* GaGe$_2$SbSe$_6$ [Aea2, No. 41]: ML-r2SCAN+rVV10 elastic shear modulus 13.3 GPa
* LaY$_2$Ta$_6$ [P6/mmm, No. 191]: ML-r2SCAN incompressibility 101 GPa
* Ca2TaWO6 [P21/c]: ML-r2SCAN ε(0) 21.2
* largely disordered TiTl in contact with a-SiO$_2$: ML-r2SCAN (remark: a learned potential made the glass) W$_{sep}$ (unrelaxed) 0.77 J/m^2
* Si channel with an a-La$_{0.6}$Ta$_{0.4}$O$_{1.9}$ dielectric: ML-r2SCAN with hybrid band edges (remark: a learned potential made the glass; this method failed a lab check) conduction band offset (barrier for electrons) 1.65 eV
* Bi$_3$ScO$_6$ [R-3, No. 148], Cl replacing O, in the growth regime where the defect forms most readily: ML-r2SCAN with HSE06 band edges (remark: further charges may be stable) formation energy for E$_F$ in the middle of the band gap 1.51 eV
* Li$_{12}$AgTi$_5$Si$_6$B$_{29}$ [Cmm2, No. 35]: ML-HSE06 estimated band gap 0.21 eV
* melt-quenched amorphous 33.3Al$_2$O$_3$·45SiO$_2$·21.7La$_2$O$_3$: ML-r2SCAN with HSE06's shift (remark: a learned potential made the glass; this method failed a lab check) estimated Tauc band gap 6.35 eV
* Nb2Fe5GeB2 [P4/mbm]: ML-r2SCAN plasma frequency 1.92 eV
* Sn$_3$Se$_3$S [P2$_1$/m, No. 11]: ML-r2SCAN estimated band gap 0.04 eV
* Tl2SrTe2 [R-3m], (0001) surface: ML-r2SCAN IP 3.86 eV
* Fe(110) on LaOBr(001) (matlockite structure): ML-r2SCAN+rVV10 with HSE06 band edges n-SBH 1.29 eV
* TiGd [Pm-3m, No. 221]: ML-r2SCAN (remark: without LO-TO splitting) ω$_{max}$(Γ) 152 cm^-1
* ordered Sn$_{0.25}$Si$_{0.75}$O$_2$ [Cc, No. 9]: ML-HSE06 estimated band gap 5.69 eV
* Na$_4$Nb$_2$In$_2$N$_7$ [Pnma, No. 62]: ML-HSE06 estimated band gap 0.17 eV
* Ag$_2$CuGeO$_4$ [Fmm2, No. 42]: ML-HSE06 with spin–orbit coupling average electron effective mass 0.61 m₀
* Na2GeO3 [Cm]: ML-r2SCAN+rVV10 κ$_L$ (avg., isotopically pure, 300 K, r2SCAN-BTE) 4.5 W/m·K
* Sn(100) deposited on La-terminated La$_2$SiO$_5$(010) (X1 oxyorthosilicate type): ML-r2SCAN+rVV10 (remark: this method failed a lab check) interfacial work of separation 0.60 J/m^2
* HfB$_2$/InAlP$_2$(110) Schottky junction: ML-r2SCAN interfacial energy per unit area (γ$_{int}$) 1.71 J/m^2
* GaSi3N5 [Cm], (001) surface: ML-r2SCAN surface energy per unit area 1.73 J/m^2
* Zn$_3$FeSi$_2$O$_8$ [Pmc2$_1$, No. 26]: ML-r2SCAN+U, with HSE06's ε∞ ε(0) 6.9
* Fe(SeO$_3$)I [P2$_1$/c, No. 14]: ML-HSE06 electronic contribution to the dielectric constant 4.66
* Si3S2C [P4132], (310) surface: ML-PBEsol surface energy per unit area 0.79 J/m^2
* ordered In$_{0.25}$Al$_{0.75}$As [P-43m, No. 215], Sn replacing In: ML-HSE06 (remark: further charges may be stable) acceptor ionization energy (0/1-) 2.15 eV
* La$_6$Ni$_6$Al$_{17}$ [I-43m, No. 217]: ML-r2SCAN, quasi-harmonic to first order direction-averaged linear expansion coefficient α$_L$(300 K) computed with the r2SCAN functional 11.4 ppm/K
* hexagonal ZnS(10-10) [4H polytype]/Cu$_2$HgSiS$_4$(010) interface: ML-r2SCAN+rVV10 with HSE06 band edges valence band offset (ZnS relative to Cu$_2$HgSiS$_4$) -0.59 eV
* WSi2N4 [P63/mmc], (0001) surface: ML-r2SCAN IP 5.31 eV
* CaPd$_6$GeP$_3$ [P-6m2, No. 187]: ML-r2SCAN incompressibility 149 GPa
* melt-quenched amorphous Ge$_{46}$Si$_{26}$Te$_{28}$: ML-r2SCAN+rVV10 (remark: a learned potential made the glass) ρ 4.76 g/cm³
* CrTi$_5$O$_{12}$ [Cm, No. 8]: ML-HSE06 formation energy per atom -2.97 eV per atom
* SrCa2WO6 [R3]: ML-r2SCAN incompressibility 110 GPa
* Cr$_2$AlC(0001) on a TiN(100) substrate: ML-r2SCAN+rVV10 (remark: this method failed a lab check) interfacial work of separation 2.99 J/m^2